Machine-learning estimates, not calculations

* monoclinic HfO2 (P21/c, #14), defect pair of oxygen-site phosphorus and hafnium-site barium (PO–BaHf): estimated DFT-HSE06 (remark: shallow levels aren't counted) charge-state transition level (+3/+5) referenced to the VBM 1.47 eV